Estimated by a model fitted to DFT

P-3m1 Ag2F(10-10) on Cmcm TaB(001); ML-r2SCAN+rVV10; work of separation: 3.03 J/m²
rhombohedral BaGeF6 (10-10) grown on tetragonal AgYTe2 (001); ML-r2SCAN+rVV10; work of separation: 0.62 J/m²